Surrogate-model predictions

| compound | symmetry | system | method | remark | result |
|---|---|---|---|---|---|
| bixbyite Sc2O3 | - | interstitial Cr beside Cl substituting for O | surrogate HSE06 | shallow levels aren't counted | transition level for +4/+3 relative to the VBM 1.58 eV |
| corundum (Al2O3) | - | Ti substituting for Al and one F atom in an interstitial position on neighbouring sites | ML-HSE06 | shallow levels aren't counted | -1/-2 level, VBM-referenced 6.65 eV |
| 4H-SiC | - | interstitial C next to interstitial Cl | estimated HSE06 | shallow levels aren't counted | transition level above valence band (0/-1) 2.36 eV |
| monoclinic ZrO2 | - | As in place of one O atom next to a H_i interstitial | estimated HSE06 | shallow levels aren't counted | transition level above valence band (+6/+4) 1.65 eV |
| rock-salt MgO | - | nearest-neighbor pair of a C interstitial and Cl in place of one O atom | estimated HSE06 | shallow levels aren't counted | transition level above valence band (+5/+3) 1.12 eV |
| monoclinic HfO2 | - | As on the O site next to a N atom at an interstitial site | ML-HSE06 | shallow levels aren't counted | +7/+6 level relative to the VBM 0.68 eV |
| wurtzite GaN | - | Ti on Ga's site next to interstitial Cl | estimated HSE06 | shallow levels aren't counted | ε(+2/+1) referenced to the valence band edge 1.78 eV |
| 2H-WSe2 | P63/mmc | nearest-neighbor pair of a nickel interstitial and lutetium on the tungsten site | ML-predicted HSE06 | shallow levels aren't counted | location of ε(+1/0) above the valence band edge 0.14 eV |
| wurtzite ZnO | - | complex of a single C atom replacing Zn and a single Mg atom replacing Zn at nearest-neighbour separation | ML-estimated HSE06 | shallow levels aren't counted | (+2/0) level measured from the valence band maximum 2.24 eV |
| β-Si3N4 | P63/m | C on Si's site next to Sn on Si's site | ML-HSE06 | shallow levels aren't counted | transition level above valence band (0/-2) 3.95 eV |
| diamond cubic Si | - | defect pair of Se on a lattice site and the vanadium interstitial | ML-estimated DFT-HSE06 | shallow levels aren't counted | charge-state transition level (1+/0) referenced to the VBM 0.97 eV |
| zinc-blende SiGe | F-43m | Mn atom occupying a Si site paired with a H interstitial, an ordered alloy | estimated HSE06 | shallow levels aren't counted | transition level above valence band (+1/0) 0.07 eV |
| Si2N2O | Cmc21 | La_Si-Zr_Si pair | surrogate HSE06 | shallow levels aren't counted | +1/0 thermodynamic level (from VBM) 1.06 eV |
| fluorite CaF2 | - | Na substituting for Ca paired with a Mn atom at an interstitial site | estimated HSE06 | shallow levels aren't counted | thermodynamic charge transition level (-1/-2) from the valence band 8.78 eV |
| quartz (SiO2) | P3221 | Ca on Si's site next to Cu on Si's site | ML-HSE06 | shallow levels aren't counted | transition level above valence band (-4/-5) 5.94 eV |
| zinc-blende GaAs | F-43m | complex of Fe on the Ga site and a W atom occupying a Ga site | estimated HSE06 | shallow levels aren't counted | position of the 0/-1 level above the VBM 1.24 eV |
| zinc-blende InP | F-43m | complex of Cl at an interstitial site and Sn substituting for In at nearest-neighbour separation | estimated HSE06 | shallow levels aren't counted | ε(+2/0) − E_V 0.47 eV |
| Hf0.5Zr0.5O2 in hafnia's polar orthorhombic form, with Hf and Zr in alternate (001) planes | - | Y at a Zr site beside Fe on the Hf site | surrogate HSE06 | shallow levels aren't counted | ε(0/-1) above the valence band maximum 0.95 eV |
| β-Ga2O3 | - | In_Ga-W_Ga complex | ML-HSE06 | shallow levels aren't counted | E(+3/+2) − E_VBM 1.77 eV |
| 2H-WS2 | - | nearest-neighbour configuration of Fe occupying one W site and a vacancy on the S sublattice | surrogate HSE06 | shallow levels aren't counted | ε(0/-1) above the valence band maximum 0.88 eV |
| A-type La2O3 | - | N on O's site next to interstitial Cr | ML-estimated HSE06 | shallow levels aren't counted | position of the +8/+7 level above the VBM 0.67 eV |
| w-AlN | - | W dopant on an Al site paired with a vanadium interstitial | ML-estimated DFT-HSE06 | shallow levels aren't counted | trap level Et − Ev (+5/+6) 0.59 eV |
| diamond | - | nearest-neighbour configuration of Te at a site normally held by C and an interstitial C atom | ML-predicted HSE06 | shallow levels aren't counted | +1/0 level, VBM-referenced 1.96 eV |
| rhombohedral LaAlO3 | - | complex of cadmium substituting for aluminum and silicon substituting for lanthanum | ML-estimated HSE06 | shallow levels aren't counted | transition level above valence band (+2/+1) 0.5 eV |